Fm-3m Ca(100) on Pmn21 Cu2HgSiSe4(010) was studied in ML-r2SCAN+rVV10 (remark: this method failed a lab check), where its work of separation equals 2.31 J/m².
Within ML-r2SCAN with HSE06 band edges, C on Ge's site in Ca4GeP4 (space group P42/nmc) (in the growth that favours it most) (remark: further charges may be stable) is found to have a formation energy with Fermi level in mid gap of 2.10 eV.
orthorhombic BeXeF₂ (space group #20) was studied in ML-r2SCAN+rVV10, where its hole mass equals 1.87 m_e.
orthorhombic SrZn₂S₃ (space group #44) was studied in ML-DFT (r2SCAN), where its shear modulus equals 21.0 GPa.
cubic NiSiP (space group #198) was studied in ML-DFT (r2SCAN) (remark: without LO-TO splitting), where its highest zone-center phonon frequency equals 444 cm⁻¹.
Within ML-r2SCAN+rVV10, the (001) surface of Mg2Sc2O5 (space group Pnma) is found to have an ionization potential of 6.27 eV.
Within ML-DFT (r2SCAN), monoclinic AuLuNiSe₃ (space group #12) is found to have a formation energy of -0.88 eV per atom.
Within ML-hybrid DFT (HSE06), Rb2Al2Si3O10 (space group Fdd2) is found to have an estimated band gap of 6.50 eV.
Within ML-DFT (r2SCAN), rhombohedral Sr₈Zn₃Cu₂₀Si₁₂ (space group #146) is found to have an estimated band gap of 0.00 eV.
Within ML-r2SCAN+rVV10 with HSE06 band edges, the P6₃/mmc Ti(101̄1)/Pna2₁ ZnGeN₂(100) contact (remark: this method failed a lab check) is found to have an electron barrier of 0.80 eV.
Within ML-r2SCAN+rVV10, NbTe₂Br₂ in bilayer form (remark: this method failed a lab check) is found to have a work of separation of 0.239 J/m².
Within ML-PBEsol+U, BaLa2Cu2O6 (space group I4/mmm) (remark: without LO-TO splitting) is found to have a highest zone-center phonon frequency of 575 cm⁻¹.
Within ML-r2SCAN+rVV10, rhombohedral Cs₃Y₃ZrS₈(011̄2) surface (space group #166) is found to have an ionization potential of 4.81 eV.
Within ML-hybrid DFT (HSE06), monoclinic NiTi₃O₇ (space group #9) is found to have a static dielectric constant of 39.5.
Interstitial Bi diffusion in triclinic Na₄BiIn₃S₈ (space group #2) (ion charge: 1, path: the easiest) was studied in ML-HSE06 on a learned potential's paths, where its migration barrier equals 0.81 eV.
orthorhombic Y₃In₅ (space group #63) was studied in ML-r2SCAN+rVV10, where its formation energy equals -0.61 eV per atom.
Within ML-r2SCAN on a learned potential's paths, Mn migration by the vacancy mechanism in HfMnAg2 (space group Cmmm) (path: the easiest) is found to have a migration barrier of 0.89 eV.
Within ML-r2SCAN+rVV10, a-(La₂O₃)₀.₄₃₉(Bi₂O₃)₀.₁₈₇(HfO₂)₀.₃₇₄ (remark: a learned potential made the glass) is found to have a formation energy of -3.19 eV/atom.
Within ML-hybrid DFT (HSE06), CuSnO3 (space group Ibca) is found to have a static dielectric constant of 10.4.
Within ML-DFT (r2SCAN), cubic Ti₄Ta₃N₈ (space group #212) is found to have an estimated band gap of 0.00 eV.
Al₀.₅In₀.₅As/In₀.₃₁₂₅Al₀.₆₈₇₅As₀.₅₆₂₅Sb₀.₄₃₇₅, pseudomorphic on In₀.₆₂₅Al₀.₃₇₅As(001) was studied in ML-HSE06 with spin–orbit coupling (remark: this method failed a lab check), where its electron barrier from the first layer into the second equals 0.47 eV.
Within an ML model of a learned potential, a-Ga₁₉As₆Sb₅Se₆₀S₁₀ is found to have a density of 4.40 g/cm³.
orthorhombic barium zincate (BaZnO₂) (space group #63) was studied in ML-hybrid DFT (HSE06), where its electronic permittivity equals 3.81.
Sc5CuAg4 (space group P1) was studied in ML-DFT (r2SCAN), where its shear modulus equals 32.3 GPa.